Machine-learning estimates, not calculations

Compound; Symmetry; Case; Method; Result
silicon; -; defect pair of a substitutional Ga atom and a substitutional Se atom; estimated HSE06; E_b for (Ga_Si-Se_Si)• from Ga_Si′ + Se_Si•• (positive means attraction) 1.41 eV
diamond-cubic Ge; Fd-3m; In on Ge's site next to interstitial Ni; ML-estimated HSE06; E_b for Fermi energy at the conduction band edge (positive means attraction) 0.08 eV
zinc-blende GaSb; F-43m; Al on Ga's site next to interstitial O; surrogate HSE06; E_b for neutral defects (positive means attraction) 0.27 eV
cubic diamond (carbon); -; defect pair of a substitutional As atom and a N interstitial; estimated HSE06; E_b for (As_C-N_i)• from As_C• + N_i× (positive means attraction) 0.01 eV
beta-silicon nitride; P6_3/m; defect pair of C substituting for Si and C substituting for Si; ML-predicted HSE06; E_b for (C_Si-C_Si)• from C_Si× + C_Si• (positive means attraction) 1.36 eV
hexagonal lanthana; P-3m1; defect pair of Cd substituting for La and Si substituting for La; estimated HSE06; E_b for Fermi energy at the conduction band edge (positive means attraction) 0.36 eV
rhombohedral LAO; -; defect pair of C substituting for O and a vanadium interstitial; ML-predicted HSE06; E_b for (C_O-vanadium_i)•• from C_O× + vanadium_i•• (positive means attraction) 1.75 eV
alpha-Al2O3; R-3c; Sb on Al's site next to interstitial H; ML-estimated HSE06; E_b for Fermi energy at mid-gap (positive means attraction) 0.06 eV
monoclinic zirconium dioxide; -; defect pair of Sr substituting for Zr and an O self-interstitial; ML-HSE06; E_b for (Sr_Zr-O_i)′′ from Sr_Zr′′ + O_i× (positive means attraction) 0.62 eV
zinc selenide; -; defect pair of Zr substituting for Zn and a Fe interstitial; ML-predicted HSE06; E_b for (Zr_Zn-Fe_i)× from Zr_Zn× + Fe_i× (positive means attraction) 0.44 eV
4H-silicon carbide; P6_3mc; defect pair of Cl substituting for C and a N interstitial; ML-HSE06; E_b for (Cl_C-N_i)′ from Cl_C× + N_i′ (positive means attraction) 1.36 eV
2H-WSe2; P63/mmc; Ga on Se's site next to interstitial Li; surrogate HSE06; E_b for Fermi energy at the valence band edge (positive means attraction) 0.09 eV